Estimates from a network trained on simulations for known or invented materials (not simulated directly).

With ML-r2SCAN, we obtain for Pt$_{14}$Bi$_{3}$Sn$_{6}$Ni (space group P4/mbm) a spin-orbit-corrected cohesive energy E$_{coh}$ of 4.47 eV atom⁻¹. With ML-r2SCAN, we obtain for Mn28Nb42Si5Mo2W3 (space group Immm) an electron spin polarisation at ε$_{F}$ of 0 %. Calculations on Ba$_{2}$KSb$_{2}$O$_{7}$ (space group I4mm) with ML-r²SCAN+rVV10 yield a total density of states (TDOS) at E$_{F}$ of 0.064 per eV per atom. Calculations on ZnPd$_{2}$Li (space group Fm$\bar{3}$m) with ML-r2SCAN yield a mass per unit volume of 8.82 g cm⁻³.